The following values are all machine-learning estimates of the named functional's results, rather than calculations or measurements. Some random noise has been added.

For the dopant segregation energy of P occupying one Si site at the junction of alpha-FeSi2 (tetragonal) and Si(001) (remark: an idealized interface), ML-r2SCAN yields about -0.60 eV.
ML-r2SCAN puts the relaxed separation energy per unit area for Ag(001)/Ru-ended caesium chloride-type RuSi(111) with a sheet density of 6.0e14 Si atoms per cm² between film and substrate (remark: not checked against measurements) at 1.74 J/m².
The ML-r2SCAN number for the segregation energy per atom (most stable interface position minus a position inside the semiconductor) of an interface between Au2Ga and Si(110) containing the Ag_i defect (remark: an idealized interface) is -2.1 eV.
For a system consisting of Ag(001) bonded to Ta2B(101) (CuAl2 structure) with 1.1e15 N atoms per square centimetre in between (remark: this method has passed no lab check, and failed one on pairs that react), the ML-r2SCAN+rVV10 relaxed film-substrate work of separation is about 1.2 J/m².
The ML-HSE06 functional places the neutral complex binding energy for a defect pair in In0.5Ga0.5As, with In and Ga in alternate (001) planes (the real alloy is mostly random) with substitutional C on the Ga site next to interstitial Na at 0.1 eV.
[ML-HSE06] The pair binding strength (energy by which the neutral pair lies below its separate neutral constituents) for the nearest-neighbour configuration of a vacancy on the N sublattice and the Co_i defect in cubic BN is 8.3 eV.
[ML-HSE06] The binding energy (drop in energy from two distant neutral defects to one neutral pair) for a complex of one O atom in an interstitial position and substitutional Mn on the Ge site at nearest-neighbour separation in Ge (Fd-3m) is 1.0 eV.
Result for the 1NN complex of a single Nb atom replacing Ge with a single Hf interstitial in germanium, ML-HSE06 level, binding energy (cost of moving the two defects far apart, all species neutral): 2.05 eV.
The work of separation after relaxation obtained with ML-r2SCAN+rVV10 for the interface between Ir(111) and Ti-ended Ti2AlN(0001) (211 MAX structure) containing H at a dose of 1.3e15 cm^-2 (remark: this method has passed no lab check, and failed one on pairs that react) is 2.62 J/m².
For the defect binding energy (pair and separate parts all uncharged, positive means bound) of the nearest-neighbour configuration of Ba occupying one Ca site and the Bi_F substitutional defect in fluorite CaF2, ML-HSE06 yields about 0.7 eV.
For reference, the ML-r2SCAN+rVV10 impurity-modified work of separation for the CuPd(110)/VN(001) (rock salt structure) junction incorporating C at 0.17 monolayer coverage (remark: this method has passed no lab check, and failed one on pairs that react) is 2.0 J/m².
Entry for an extra Pd atom between lattice sites at the buried interface of Mo3Ga-covered Si(111) (remark: an idealized interface): ML-r2SCAN energy of segregation (dopant at the optimal interface site minus dopant in the semiconductor) = about -2.29 eV.
Turning to one H atom in an interstitial position added to a single N3V defect in Si (Fd-3m), the ML-HSE06 capture energy (drop in energy on adding one neutral interstitial to the neutral cluster) amounts to 3.0 eV.
At the ML-HSE06 level, the neutral binding energy (referenced to the two isolated neutral defects, positive if pairing is favoured) for La occupying one B site immediately neighbouring a vacant As site in BAs is about 4.5 eV.
Checked the ML-r2SCAN relaxed work of separation (impurity left on the energetically preferred surface) for Ta-ended Ta2AlC(0001) (211 MAX structure) covered first with 1.3e15 atoms/cm² of H and then with TiN(001) (remark: not checked against measurements) and got about 0.5 J/m².
With the ML-r2SCAN functional, the interfacial dopant segregation energy for the Ru_i defect where amorphous Al2Mg2O5 meets Si(001) (remark: an idealized interface; a learned potential made the glass) works out to about -0.56 eV.
What does ML-r2SCAN give for the solute segregation energy (energy with the dopant at its preferred interface site less that with it in the semiconductor) of one H atom in an interstitial position placed at the Zr2Si-on-Ge(111) interface (remark: an idealized interface)? -1.5 eV.
